Estimates, from a fitted model

Columns: ML-estimated average atomic volume [Å³]; ML-estimated formation enthalpy [eV atom⁻¹]; ML-estimated Debye temperature θ_D [K]; ML-estimated shear modulus [GPa]; ML-estimated total thermal conductivity [W/(m K)]
K3Ge(ClH)Se3·H2Cl = 24.5, -0.93, 166, 7.0, 0.65
KNb0.3Ta0.7O3 = 12.94, -2.90, 485, 98, 6.3
Na3Cu0.94Be0.06VCO7 [#11] = 12.33, -1.95, 393, 23.3, 1.62
Al2H6Mn3P3O9 = 11.05, -1.83, 458, 34.1, 2.63
RbSiSbO5 [Pna21] = 14.28, -2.37, 452, 55, 2.35
Zn0.6Ba0.4I [#216] = 36.0, -1.39, 147, 11.1, 0.69
ZnCuF4 = 11.36, -2.25, 392, 34.6, 2.91
Au3RhCs3Br15 = 34.1, -0.86, 102, 5.2, 0.385
HgLi2I4 = 34.9, -0.96, 107, 5.8, 0.62
CeAgSi = 22.5, -0.56, 268, 40.0, 2.36
C10H7F2Cl3O = 12.51, -0.27, 208, 3.68, 1.99
RuCo3 = 11.79, 0.03, 440, 94, 48.1
O7Ru1.92Si0.08Sm2 = 12.21, -2.49, 463, 77, 3.33
Ag6Te3Tl2S3 = 24.5, -0.19, 122, 9.4, 0.74
Ge3Zn8Sb5 [#139] = 23.0, -0.03, 218, 21.1, 12.1
Mo3Ag2Se4 [#2] = 19.79, -0.42, 209, 29.5, 1.13